# Neural-network predictions for known or invented materials (not calculations)

Calculations on the Nb3Zn3C(110) surface [Fd-3m] with ML-DFT (PBEsol) yield a surface energy σ of 2.5 J/m². With ML-r2SCAN meta-GGA, we obtain for a film of largely disordered Y3Al on ZrO2 (remark: a learned potential made the glass; this method failed a lab check) an effective work function of 3.5 eV. With ML-r2SCAN meta-GGA, we obtain for Fe6Pd2N [Fm-3m] a formation energy per atom of -0.1 eV per atom. Calculations on the SrZnGa3(100) surface [I4mm] with ML-r2SCAN meta-GGA yield an electron work function of 3.7 eV. With ML-r2SCAN+rVV10 with HSE06 band edges, we obtain for Pm-3m BaNbO3(110) on 4H SiC(11-20) (remark: this method failed a lab check) a barrier height ΦBn of 1.6 eV. With ML-r2SCAN meta-GGA, we obtain for a-SiO2/a-HfO2 (oxide layer: 50% Tc + 50% Sr, 3.6×10¹⁴ cations/cm²) (remark: a learned potential made the glass; this method failed a lab check; the HfO2 is largely crystalline) a Vt shift of -0.70 V. Calculations on LuZrOxNy glass (Lu:Zr = 54:46, O:N = 51:49) with ML-r2SCAN meta-GGA (remark: a learned potential made the glass) yield a DC dielectric constant of 23. With ML-HSE06 hybrid DFT, we obtain for the (121) surface of K2CdAu4S4 [Ibam] (from the bulk band edges) a VBM depth below vacuum of 5.6 eV. Calculations on Ti-site In in RaCa3Ti4O12 [I4mm] with an ML model of the study of a defect (r2SCAN, against HSE06's band edges, with one trapped carrier's self-interaction removed) (remark: further charges may be stable) yield a formation energy of the defect with the Fermi level at mid-gap, under growth conditions that favour it of 0.2 eV. Calculations on ScAg2S3 [Immm] with ML-r2SCAN+rVV10 yield a plasma frequency of 3.0 eV. With ML-r2SCAN meta-GGA, we obtain for Er3FeGe3 [Cmcm] a plasma frequency of 1.9 eV. With ML-r2SCAN+rVV10, we obtain for CsLiTeBr6 [P312] a me* of 2.1 m_e. With ML-r2SCAN with HSE06's shift, we obtain for Si0.56Sc0.44O1.78 glass (remark: a learned potential made the glass; this method failed a lab check) an estimated Tauc optical gap of 6.0 eV. Calculations on In24CrSi23O72 [C2] with ML-HSE06 hybrid DFT yield an ε∞ of 3.5. Calculations on amorphous Lu43Fe34Si23 oxide with ML-r2SCAN+rVV10 (remark: a learned potential made the glass) yield a dens. of 6.5 g/cc. Calculations on Ta9Ti2Nb3O22 [R-3] with ML-r2SCAN, quasi-harmonic to first order yield an average linear CTE at 300 K (r2SCAN) of 4 ppm/K. With ML-HSE06 + spin-orbit coupling, we obtain for the Ge0.375Si0.625/Ge0.84375Si0.15625 heterojunction, coherently strained to (001)-oriented GaAs (remark: this method failed a lab check) a conduction band offset (second layer relative to the first layer) of 0.4 eV. With ML-r2SCAN+rVV10, we obtain for the (014) surface of RbAgS4 [P212121] a surface energy σ of 0.3 J/m². Calculations on an amorphous SiO2–HfO2 dielectric stack incorporating a layer of Tl–U–O with cation fractions of 75% Tl and 25% U with ML-r2SCAN meta-GGA (remark: a learned potential made the glass; this method failed a lab check; the HfO2 is largely crystalline) yield a Vt shift of -0.83 V. With ML-r2SCAN with HSE06 band edges, we obtain for C on P's site in CaMgBe4P4 [P-3m1] (in the growth that favours it most) (remark: further charges may be stable) an energy of defect formation with the Fermi level at the gap centre of 1.2 eV. Calculations on the Al0.625Ga0.375As0.1875P0.8125/GaAs heterojunction, coherently strained to (110)-oriented GaAs with ML-HSE06 + spin-orbit coupling (remark: this method failed a lab check) yield a valence band offset (first layer relative to the second layer) of -0.6 eV. Calculations on Ca2Ge3O8 [C2/m] with ML-r2SCAN meta-GGA (remark: without LO-TO splitting) yield a highest phonon wavenumber at q = 0 (without LO–TO splitting) of 732 cm^-1. Calculations on a V4As3 contact to diamond(110) with ML-r2SCAN meta-GGA yield a γ_int of 3.9 J/m². Calculations on the Zr3F3GaAs2(10-10) surface [P-62m] with ML-r2SCAN meta-GGA yield a surface energy σ of 0.8 J/m².